Read every value below as a machine-learned estimate of what the stated method would give, not as a calculation or measurement. Some random noise has been added.

For zinc-blende ZnSe containing the As_Se substitutional defect and one P atom in place of a host Se atom as nearest neighbours (remark: all defects neutral), the defect-pair binding energy at the surrogate HSE06 level of theory is about 0.7 eV.
The surrogate HSE06 result for the capture energy (drop in energy on adding one neutral interstitial to the neutral cluster) of the complex formed when Mn at an interstitial site joins a single Si3V defect in germanium is 4.3 eV.
Within surrogate r2SCAN, the separation energy per unit area (after relaxation, impurity kept on the side that minimizes the energy) for the Ba(110)/calcium hexaboride-type LaB6(111) interface after the addition of 8.7 atoms/nm² of H (remark: not checked against measurements) comes to 0.9 J/m2.
This section concerns the Hf interstitial in the interfacial region of amorphous Ta0.7La0.3O2.2/Si(001) (remark: an idealized interface; a learned potential made the glass), whose dopant segregation energy (best interface site relative to the semiconductor interior, negative if the interface is preferred) in surrogate r2SCAN is about -3.8 eV.
The value we adopt for the surrogate r2SCAN segregation energy (negative when the best interface site is more stable than a site inside the semiconductor) of a single Ni interstitial where Hf5Si3 meets Ge(001) (remark: an idealized interface) is -1.71 eV.
Going by surrogate r2SCAN, the best-site segregation energy for one Ta atom in an interstitial position sitting between the Cu (fcc) film and the Si(001) surface (remark: an idealized interface) should be -1.4 eV.
The entry for the nearest-neighbour configuration of Ru at an interstitial site and Nb on the Ga sublattice in zinc-blende GaSb (remark: all defects neutral) records the surrogate HSE06 pair binding energy as 2.26 eV.
As for the In(101)-on-TiSi(001) (FeB structure) interface carrying Cl at 1/4 monolayer coverage (remark: not checked against measurements), the relaxed work of separation (cost per unit area of detaching the film, with the impurity on the more favourable face) with surrogate r2SCAN comes out at 0.77 J/m².
The surrogate HSE06 functional places the neutral-pair binding energy for Pd occupying one Ge site next to Li substituting for Ge in SiGe, ordered as zinc blende (the real alloy is random) at 0.5 eV.
Note on rhombohedral oxyfluoride-type YOF(0001) covered first with 8.1e14 F atoms per square centimetre and then with RuAl(110) (remark: not checked against measurements): work of separation after relaxation with surrogate r2SCAN is 0.2 J/m².
The predicted pair dissociation energy (energy needed to split the neutral pair into isolated neutral defects) for substitutional O on the Ge site and a single Sc atom replacing Ge in adjacent positions in the SiGe (F-43m) lattice, using surrogate HSE06, is 3.38 eV.
